These calculated values have been blurred a little, so none is exact

| compound | system | functional | binding energy ((Al_Si–Bi_Si)⁰ from Al_Si⁻¹ + Bi_Si⁺¹, > 0 is attractive) [eV] |
|---|---|---|---|
| diamond cubic Si | Al–Bi complex (Al_Si–Bi_Si) | approximate DFT-HSE06 | 0.96 |